Values estimated by a neural network.

- tetragonal Bi₄SnRhLu₁₀ (I422): ML-r2SCAN meta-GGA interband ε2 (0.75 eV) 35.6
- rhombohedral Pd₁₂Mg₂Cs₇O₁₇ (R-3): ML-r2SCAN meta-GGA interband ε2 (0.75 eV) 1.70
- monoclinic Ga₈AgRu₂ (C2/m): ML-r2SCAN meta-GGA interband ε2 (0.75 eV) 31.5
- Al12Fe17Re12Mo17 (I-43m): ML-r2SCAN meta-GGA interband ε2 (0.75 eV) 50.2